# Approximate values from a learned model for possibly hypothetical materials (not simulated directly)

[ML-HSE06+SOC] Ge–GaAs₁₋ₓPₓ (x = 0.4375) heterointerface, (001) orientation, at the in-plane lattice constant of GaAs (remark: this method failed a lab check): VBO (Ge − GaAs₀.₅₆₂₅P₀.₄₃₇₅) = 0.69 eV
[ML-HSE06] tetragonal Pb₂(GeO₃)F₂ [P4/mbm]: ε∞ = 3.97
[ML-r2SCAN+rVV10 with HSE06 band edges] interface between Os(0001) and YF₃(001): n-type Schottky barrier = 4.53 eV
[ML-HSE06] orthorhombic BaTeS₃ [Pnma], substitutional fluorine on the sulfur site (remark: further charges may be stable): trap level Et − Ev (+/0) = 1.33 eV
[ML-r2SCAN+rVV10] Rb2PbGeCl6 [Fm-3m]: electron effective mass m* = 0.31 mₑ
[ML-r2SCAN] rhombohedral Sr₂Pd₆SnB [R3̄m]: shear modulus = 28.2 GPa
[ML-r2SCAN+rVV10] monoclinic C₅H₇ClNO₄PCa [P2₁/c]: electron effective mass m* = 8.1 mₑ
[ML-HSE06] (011)-oriented triclinic CsTiBr₃ surface [P1̄], from the bulk band edges: ionization energy = 4.26 eV
[ML-RPBE] (100)-oriented cubic W₇MnO₈ surface [Fm3̄m]: DFT-RPBE adsorption energy E_ads of N = -0.89 eV
[ML-r2SCAN] trigonal BaZnPuO₆ [P312]: mh* = 6.6 mₑ
[ML-r2SCAN+rVV10] NaCu4Sb2 [R-3m], (01-18) surface: γ_surf = 0.80 J/m2
[ML-r2SCAN] Au [Fm-3m], (100) surface: vacuum work function = 5.10 eV
[ML-r2SCAN+rVV10] bilayer of YGaS₃ (remark: this method failed a lab check): interfacial work of separation = 0.259 J/m2
[ML-r2SCAN+rVV10] amorphous Si83Sr17 oxynitride with 49% N (remark: a learned potential made the glass): energy of formation = -2.05 eV/atom
[ML-HSE06] monoclinic CoO (cobalt monoxide) [C2/c], (001) face, from the bulk band edges: ionization energy = 5.42 eV
[ML-r2SCAN] a-Co–B–P (63 at.% Co, 33 at.% B and 4 at.% P) (remark: a learned potential made the glass): energy of formation = -0.06 eV/atom
[ML-r2SCAN] ZrAl2SiB3 [R3m]: predicted band gap Eg = 0.00 eV
[ML-G0W0 with spin-orbit coupling] orthorhombic TlAg₂VSeS₃ [Pna2₁]: predicted band gap Eg = 1.97 eV
[ML-r2SCAN] stack with a mixed oxide of phosphorus (75%) and protactinium (25%) between amorphous SiO₂ and amorphous HfO₂ (remark: a learned potential made the glass; this method failed a lab check; the HfO2 is largely crystalline): threshold voltage shift = -0.555 V
[ML-PBEsol] orthorhombic Ti₂Si₄B₂Ir₃ [Pnnm]: predicted band gap Eg = 0.00 eV
[ML-r2SCAN with HSE06 band edges] Pt₂Ge/AlN(101̄0) metal-semiconductor junction (remark: this method failed a lab check): n-type Schottky barrier = 2.89 eV
[ML-r2SCAN] (100)-oriented monoclinic Sr₄FeNbO₈ surface [P2₁/c]: ionization energy = 3.23 eV
[ML-r2SCAN+rVV10 with HSE06 band edges] interface between Rh(111) and ZnAl₂O₄(001): n-type Schottky barrier = 2.96 eV
[ML-r2SCAN+rVV10] orthorhombic AgBeAuO₄ [Cmme]: predicted band gap Eg = 0.31 eV